Estimated by a model fitted to DFT

When Lu at a Ga site paired with a Be atom at an interstitial site in wurtzite GaN (P63mc) is calculated with surrogate HSE06, the binding energy (positive if they attract) (Fermi level at mid-gap) is 0.36 eV. When the F_i-Ni_i complex in HfO2 (Pca21) is calculated with ML-estimated HSE06, the binding energy of the -3 complex is 0.3 eV. When C on P's site next to Fe on Ga's site in zinc-blende GaP is calculated with ML-estimated HSE06, the fixed-charge binding energy (q = 0) is 0.24 eV. We ran ML-predicted HSE06 on one C atom in place of a host O atom in the first coordination shell of Al at a site normally held by Mg in MgO (Fm-3m) (remark: shallow levels aren't counted) and found that its ε(+7/+5) above the valence band maximum is 0.53 eV. We ran estimated HSE06 on the F_As substitutional defect paired with Sc on the Al sublattice at nearest-neighbour distance in zinc-blende AlAs and found that its binding energy of the pair in charge state +2 is 0.68 eV. When C on O's site next to Mn on Ce's site in fluorite CeO2 is calculated with ML-estimated HSE06, the stabilization energy of the pair in C_O(+6) + Mn_Ce(-1) → C_O–Mn_Ce(+5) is 2.56 eV. When the nearest-neighbour configuration of B at a site normally held by Zr and Fe substituting for Si in ZrSiO4 (I41/amd) is calculated with ML-estimated HSE06 (remark: shallow levels aren't counted), the transition level above valence band (-1/-2) is 2.13 eV. We ran estimated r2SCAN on P_i^+1 in θ-Al2O3 and found that its migration enthalpy is 0.64 eV. When C occupying one N site as a nearest neighbour of a single Be atom replacing Si in beta-Si3N4 (P63/m) is calculated with estimated HSE06 (remark: shallow levels aren't counted), the thermodynamic charge transition level (+1/0) from the valence band is 1.2 eV. We ran estimated HSE06 on Sc at a site normally held by Zn adjacent to the Re-on-Zn substitution in wurtzite ZnO (P63mc) and found that its binding energy (positive if they attract) (Re_Zn(+1) + Sc_Zn(+1) → Re_Zn–Sc_Zn(+2)) is -0.35 eV. When Ga on Y's site next to interstitial H in bixbyite Y2O3 is calculated with ML-estimated HSE06 (remark: shallow levels aren't counted), the E(+2/+1) − E_VBM is 0.42 eV. When the nearest-neighbour configuration of O occupying one N site and an interstitial Cl atom in wurtzite AlN is calculated with ML-predicted HSE06 (remark: shallow levels aren't counted), the +1/0 charge-state transition energy above the VBM is 2.14 eV.